Formula  Functional  Unrelaxed W_sep [J m⁻²]
monolayer α-In2Se3 (octahedral In down)/As(01-12) interface  ML-r2SCAN+rVV10  0.35
monolayer SnS2 on Ga(010)  ML-r2SCAN+rVV10  5.67
monolayer GeS/HfTe2 interface  ML-r2SCAN+rVV10  0.27
monolayer MoSSe (S side down) on PdBi2  ML-r2SCAN+rVV10  0.40
monolayer GeSe/VSe2 interface  ML-r2SCAN+rVV10  0.37
monolayer GeSe/CuZn(110) interface  ML-r2SCAN+rVV10  1.12
monolayer MoS2/NiSi2(111) interface  ML-r2SCAN+rVV10  0.37
monolayer HfSe2 on Ru(10-11)  ML-r2SCAN+rVV10  1.45
monolayer MoSSe (Se side down)/Cu3Au(111) interface  ML-r2SCAN+rVV10  0.75
monolayer GaS/Y(0001) interface  ML-r2SCAN+rVV10  5.50
monolayer GeS/NiSi2(110) interface  ML-r2SCAN+rVV10  0.62
monolayer WSe2/Td-MoTe2 interface  ML-r2SCAN+rVV10  0.27
monolayer α-In2Se3 (octahedral In down)/NiSi2(111) interface  ML-r2SCAN+rVV10  0.80
monolayer PbI2/Pt(111) interface  ML-r2SCAN+rVV10  0.57
monolayer BiOCl/Y(0001) interface  ML-r2SCAN+rVV10  4.95
monolayer arsenene/HfSiS interface  ML-r2SCAN+rVV10  0.27
monolayer MoSSe (Se side down)/Pb(111) interface  ML-r2SCAN+rVV10  0.42
monolayer Sb2Te3/Mg(0001) interface  ML-r2SCAN+rVV10  0.75
monolayer SnO/Td-MoTe2 interface  ML-r2SCAN+rVV10  0.20
monolayer WS2/Os(0001) interface  ML-r2SCAN+rVV10  1.35
monolayer Bi2Te3/Ir(100) interface  ML-r2SCAN+rVV10  2.86
monolayer BiOI on NiSi2(110)  ML-r2SCAN+rVV10  0.29
monolayer Sb2Te3/IrO2(110) interface  ML-r2SCAN+rVV10  1.44
monolayer WS2 on Mo(110)  ML-r2SCAN+rVV10  1.61